{"compound": "As₀.₀₉Sb₀.₂Te₀.₇₁ glass", "method": "an ML model of a learned potential", "ρ_mass [g/cm^3]": 5.96}
{"compound": "amorphous La69Si31 oxynitride with 20% N", "method": "an ML model of a learned potential", "ρ_mass [g/cm^3]": 5.41}